Estimates for ideal, clean interfaces

surrogate r2SCAN+rVV10 gives CrSi2 (10-10) covered by Sc2Se3 (001) an interfacial work of separation of 1.41 J m⁻². surrogate r2SCAN+rVV10 gives MgTiO3 (0001) covered by PbI2 (0001) [4H polytype] an interfacial work of separation of 0.3 J m⁻². surrogate r2SCAN+rVV10 predicts that Li2ZrF6 (10-10) covered by AlTaO4 (010) has an interfacial work of separation of 1.38 J m⁻². surrogate r2SCAN+rVV10 gives Hf3Te2 (001) covered by AuSn (0001) an interfacial work of separation of 0.8 J m⁻². surrogate r2SCAN+rVV10 gives Ta3B2 (110) covered by ScB2 (11-20) an interfacial work of separation of 4.71 J m⁻². surrogate r2SCAN+rVV10 predicts that Ca3WO6 (010) covered by ZnSnP2 (110) has an interfacial work of separation of 1.23 J m⁻². surrogate r2SCAN+rVV10 gives GaSb (110) covered by V2GaC (0001) (remark: this method failed a lab check: work of separation) an interfacial work of separation of 2.81 J m⁻². surrogate r2SCAN+rVV10 gives BiO2 (11-1) covered by In (001) (remark: this method failed a lab check: work of separation) an interfacial work of separation of 2.17 J m⁻². surrogate r2SCAN+rVV10 predicts that LiZn (100) covered by α-W (110) has an interfacial work of separation of 2.86 J m⁻². surrogate r2SCAN+rVV10 gives SrCN2 (11-20) covered by Li2ZrF6 (10-10) an interfacial work of separation of 0.54 J m⁻². surrogate r2SCAN+rVV10 predicts that Nb6C5 (021) covered by Ti2O (01-11) has an interfacial work of separation of 3.84 J m⁻². surrogate r2SCAN+rVV10 gives I4/m Ga2Te5(100) on P-3m1 SrMg2As2(10-11) an interfacial work of separation of 0.38 J m⁻².